- HfTiRu₂ (No. 123): ML-DFT (r2SCAN) electronic DOS at the Fermi energy 0.193 per eV per atom
- Tm₆MnBi₂ (No. 189): ML-r2SCAN+rVV10 electronic DOS at the Fermi energy 0.319 per eV per atom
- YZn (No. 221): ML-DFT (r2SCAN) electronic DOS at the Fermi energy 0.91 per eV per atom
- Sc₁₃Cu₃Re₁₀Ni₂ (No. 71): ML-DFT (r2SCAN) electronic DOS at the Fermi energy 0.662 per eV per atom
- Hf₅Os₆Ga (No. 141): ML-DFT (r2SCAN) electronic DOS at the Fermi energy 0.157 per eV per atom
- CaMg₂Al₉ (No. 166): ML-DFT (r2SCAN) electronic DOS at the Fermi energy 0.403 per eV per atom
- UWSi₄ (No. 65): ML-DFT (r2SCAN) electronic DOS at the Fermi energy 0.431 per eV per atom
- NdCuAg (No. 12): ML-DFT (r2SCAN) electronic DOS at the Fermi energy 0.580 per eV per atom